These calculated values have been blurred a little, so none is exact

According to approximate HSE06, an oxygen divacancy (V<sub>O</sub>–V<sub>O</sub>) in hafnium dioxide in #29 has a pair binding energy (Fermi level at the conduction band minimum, isolated defects minus complex) of 0.54 eV.